compound & space group & theory & ρλ [×10⁻¹⁶ Ω m²] \\
\hline
Li2Ca2Ti3Ni4As6 & P-3m1 & ML-r2SCAN & 53.0 \\